Estimated by a model fitted to DFT

* rhombohedral LaAlO3, complex of a Re atom occupying a La site and a Sr atom occupying an Al site: ML-predicted HSE06 (remark: shallow levels aren't counted) ε(+5/+3) above the valence band maximum 0.04 eV
* monoclinic HfO2, Cu_i-N_i complex: surrogate HSE06 (remark: shallow levels aren't counted) +5/+4 level relative to the VBM 0.53 eV
* β-Si3N4, In on the Si sublattice directly beside the Al_Si substitutional defect: ML-HSE06 defect-pair binding energy for Al_Si(-1) + In_Si(-1) → Al_Si–In_Si(-2) -0.74 eV
* diamond-cubic Ge (space group Fd-3m), complex of one Cu atom in an interstitial position and a vacancy on the Ge sublattice at nearest-neighbour separation: ML-predicted HSE06 binding energy (positive if they attract) (v_Ge(-4) + Cu_i(+1) → v_Ge–Cu_i(-3)) 1.71 eV
* monoclinic ZrO2, substitutional In on the Zr sublattice paired with an extra, interstitial Cl atom: ML-estimated HSE06 fixed-charge binding energy for In_Zr(-1) + Cl_i(+1) → In_Zr–Cl_i(0) 0.64 eV
* ZnO, diffusing As interstitials in the +1 charge state, wurtzite: ML-predicted r2SCAN migration barrier 1.02 eV
* ZrSiO4 (space group I41/amd), single P atom replacing Si and one Y atom in place of a host Si atom on neighbouring sites: ML-predicted HSE06 E_B (neutral) 5.48 eV
* cubic GaAs, Zn occupying one Ga site in the first coordination shell of La at a site normally held by Ga: surrogate HSE06 (remark: shallow levels aren't counted) distance of the 0/-1 level below the conduction band 1.25 eV
* rutile TiO2, interstitial Na immediately neighbouring the Ni_i defect: ML-predicted HSE06 binding energy associated with Na_i(+1) + Ni_i(+1) → Na_i–Ni_i(+2) -0.02 eV
* cubic Y2O3 (space group Ia-3), nearest-neighbor pair of Te at an O site and Cl substituting for O: ML-HSE06 complex binding energy for total charge 0 0.58 eV
* cuprite Cu2O, B_Cu-K_Cu pair: surrogate HSE06 neutral binding energy 0.5 eV
* 4H-SiC, Sb substituting for Si paired with interstitial C at nearest-neighbour distance: ML-HSE06 (remark: shallow levels aren't counted) +3/+2 charge-state transition energy above the VBM 0.37 eV